Neural-network predictions for known or invented materials

Q: What does ML-r2SCAN give for B2CDyPt2 (I4/mmm, tetragonal)?
A: The ε_1 at 633 nm is 3.7.

Task: estimate the ML-r2SCAN result for AsGeLi2Pt2 (P-3m1, trigonal).
Answer: ε_1 at 633 nm -4.0

Q: What does ML-r2SCAN give for NiRhScSn3 (I4/mmm, tetragonal)?
A: The ε_1 at 633 nm is 0.1.

Task: estimate the ML-r2SCAN+rVV10 result for Ba4Bi4Ge (P42/nmc, tetragonal).
Answer: ε_1 at 633 nm 7.8

Q: What does ML-r2SCAN give for Cu2Mo2NiZn2 (Pc, monoclinic)?
A: The ε_1 at 633 nm is -0.6.

Task: estimate the ML-r2SCAN result for CHo3In (Pm-3m, cubic).
Answer: ε_1 at 633 nm 12.7

Q: What does ML-r2SCAN give for AuIr5O8 (F-43m)?
A: The ε_1 at 633 nm is 3.9.

Q: What does ML-r2SCAN give for Y2W2Zr3 (Pc)?
A: The ε_1 at 633 nm is 0.2.

Q: What does ML-r2SCAN give for Ta3Al8CrGeC (Pmm2)?
A: The ε_1 at 633 nm is 9.2.

Task: estimate the ML-r2SCAN+rVV10 result for Ca2LaN2 (P-3m1, trigonal).
Answer: ε_1 at 633 nm 5.3

Task: estimate the ML-r2SCAN result for Y3ScCu4 (P4/mmm).
Answer: ε_1 at 633 nm -3.2

Q: What does ML-r2SCAN give for Co8Se2Ti (C2/m, monoclinic)?
A: The ε_1 at 633 nm is -0.8.

Q: What does ML-r2SCAN give for CaCo2Zn3 (P6/mmm, hexagonal)?
A: The ε_1 at 633 nm is -2.7.

Task: estimate the ML-r2SCAN result for Mn6Pd21Sn5Zr (P4/mmm, tetragonal).
Answer: ε_1 at 633 nm -2.4

Task: estimate the ML-r2SCAN result for Ge4Ir3Mg2Ni (P-4m2, tetragonal).
Answer: ε_1 at 633 nm -6.0

Q: What does ML-r2SCAN give for InTi4Zn3 (I4/mmm, tetragonal)?
A: The ε_1 at 633 nm is 2.0.